crystal  symmetry  functional  states at Fermi level [per eV per atom]
Hf1 Mg3 Pt9 Sc3  C222  ML-r²SCAN  0.315